Estimates, from a fitted model

MoCl6 is associated with an ML-estimated highest optical phonon frequency of 435 cm⁻¹.

Co0.096Cu1.824O0.9N0.18 (Pn-3m, no. 224) is associated with an ML-estimated band gap energy of 2.5 eV.

V0.82Mo0.1Sn0.93Sb0.15 is associated with an ML-estimated nanoindentation hardness of 3.39 GPa.

Sr3Tl2F12 is associated with an ML-estimated elastic constant C44 of 25.9 GPa.

Ag6Ga2GeSe9Sr is associated with an ML-estimated thermal conductivity λ of 0.24 W/mK.

FeLiTe2O6 is associated with an ML-estimated band gap energy of 3.5 eV.

Ba0.31Sr0.69Pb3 is associated with an ML-estimated Debye temperature of 130 kelvins.

Be2Pr2SiO7 is associated with an ML-estimated thermal conductivity λ of 3.2 W/mK.

Br7Cd2K2Tl is associated with an ML-estimated melting point T_m of 760 K.

Cmc21 Na1.88Rb0.12PdS2 is associated with an ML-estimated band gap energy of 1.7 eV.

Ti14Pt51 is associated with an ML-estimated melting point T_m of 2400 K.

CePRuN is associated with an ML-estimated Young modulus of 145 GPa.

Sr3P3IO10 is associated with an ML-estimated band gap energy of 5.5 eV.

BaTm2Cu0.3Ni0.7O5 is associated with an ML-estimated volume per atom of 12.88 Å³.

Mo2NiAg8Na2O12 is associated with an ML-estimated index of refraction of 2.3.

zirconium tetraiodide (ZrI4) (space group I4_1/amd, no. 141) is associated with an ML-estimated melting point T_m of 670 K.